# Estimates from a network trained on simulations for real and hypothetical materials (not calculations)

Calculations on Si on B's site in KCa4(BO3)3 (space group Ama2) with ML-r2SCAN with HSE06 band edges (remark: further charges may be stable) yield a (+/0) level relative to the valence band maximum of 4.23 eV.
Calculations on Mg at the Al position in silver aluminum sulfide AgAlS2 (space group Pna2_1, No. 33) with an ML model of the study of a defect (r2SCAN+rVV10, against HSE06's band edges) (remark: further charges may be stable) yield a ΔHf of the defect at EF = E_VBM + Eg/2 in its most favorable growth limit of 0.17 eV.
With ML-DD-r2SCANH with spin-orbit coupling, we obtain for the actinium copper magnesium selenide AcCuMgSe3 (space group R3, No. 146) an estimated energy band gap of 2.44 eV.
With ML-r2SCAN meta-GGA, we obtain for the barium titanium zirconium nitride Ba2TiZrN4 (space group P4mm, No. 99) a total (electronic + ionic) dielectric constant of 29.8.
Calculations on the lithium hafnium oxide Li6Hf2O7 (space group P-1, No. 2) with ML-r2SCAN meta-GGA yield an electron effective mass of 0.96 m0.
Calculations on an Ag3Mo gate electrode on amorphous ZrO2 with ML-r2SCAN meta-GGA (remark: a learned potential made the glass) yield a work of adhesion Wad for rigid separation of 0.71 J/m².
With ML-r2SCAN+rVV10, we obtain for the (010) surface of YPSe2S2 (space group P-1) a VBM depth below vacuum of 6.48 eV.
With ML-HSE06 hybrid DFT, we obtain for ZnCr2GeO6 (space group R3) an E_form of -1.99 eV per atom.
With ML-r2SCAN+U, we obtain for Fe3Ga3Li4Sb2O16 (space group P-42_1m, No. 113) (remark: without LO-TO splitting) a highest optical phonon frequency at Γ of 769 cm⁻¹.
Calculations on F-43m CdTe(100) on Cmc21 Cs2S3(110) with ML-r2SCAN+rVV10 with HSE06 band edges yield a valence band offset (CdTe relative to Cs2S3) of 0.06 eV.
Calculations on the interface between Ta(110) and Si3N4(10−10) (α-silicon nitride structure) with ML-r2SCAN+rVV10 (remark: this method failed a lab check) yield a W_sep of 3.61 J/m².
With ML-r2SCAN meta-GGA, we obtain for TiRb2KTeSe2 (space group P-43m, No. 215) an E_form of -1.31 eV per atom.